Example 2.3. Fe$_{1.8}$Co$_{0.2}$W$_{3}$O$_{8}$ has an ML-estimated high-frequency permittivity of 3.89.

RT ML-estimated high-frequency dielectric constant of Ca$_{2}$PdO$_{3}$: 4.9